Machine-learning estimates, not calculations

ML-estimated r2SCAN+rVV10 run on R-3m PtTe(0001)/R-3c InF3(0001) (remark: this method failed a lab check: work of separation) finished: work of separation = 0.16 J/m²
ML-estimated r2SCAN+rVV10 run on Ag(001) on ZrO2(001) (baddeleyite type) (remark: this method failed a lab check: a work of adhesion's change between two substrates) finished: work of separation = 0.8 J/m²
ML-estimated r2SCAN+rVV10 run on R-3m SrZrN2(10-14)/F-43m BAs(100) finished: work of separation = 2.78 J/m²
ML-estimated r2SCAN+rVV10 run on P63/m Nb3Te4(10-10)/Pm-3m AuZn(100) finished: work of separation = 1.49 J/m²
ML-estimated r2SCAN+rVV10 run on P42/mnm MgF2(110)/I-42d AgAlTe2(101) finished: work of separation = 0.61 J/m²
ML-estimated r2SCAN+rVV10 run on P-6m2 TaN(10-11) on Fddd RuAl2(001) (remark: this method failed a lab check: work of separation) finished: work of separation = 3.97 J/m²
ML-estimated r2SCAN+rVV10 run on P4/nmm ThOTe(001)/R-3m Ba2NF(10-14) finished: work of separation = 0.57 J/m²
ML-estimated r2SCAN+rVV10 run on P6422 TaSi2(0001) on R-3m RbTbSe2(0001) (remark: this method failed a lab check: work of separation) finished: work of separation = 0.38 J/m²
ML-estimated r2SCAN+rVV10 run on P63/mmc Ti(0001)/P-3m1 CaZn2As2(10-11) (remark: this method failed a lab check: work of separation) finished: work of separation = 2.02 J/m²
ML-estimated r2SCAN+rVV10 run on Pnma PtGe(001)/R-3m PdCoO2(0001) finished: work of separation = 3.75 J/m²
ML-estimated r2SCAN+rVV10 run on P63/mmc Co(0001)/Pnnm PtGe2(101) finished: work of separation = 2.94 J/m²
ML-estimated r2SCAN+rVV10 run on Fm-3m Au(100)/I4/mcm W2B(211) finished: work of separation = 3.29 J/m²
ML-estimated r2SCAN+rVV10 run on P4132 Mo3Al2C(100)/I4/mmm HfH2(112) finished: work of separation = 3.35 J/m²
ML-estimated r2SCAN+rVV10 run on Mg(0001) on γ-LiAlO2-structured LiAlO2(100) (remark: this method failed a lab check: a work of adhesion's change between two substrates) finished: work of separation = 0.31 J/m²
ML-estimated r2SCAN+rVV10 run on Fm-3m BaF2(110)/R-3m KHoS2(10-14) finished: work of separation = 0.67 J/m²
ML-estimated r2SCAN+rVV10 run on P63/mmc AuSn(0001)/P63/mmc Na3As(0001) (remark: this method failed a lab check: work of separation) finished: work of separation = 1.84 J/m²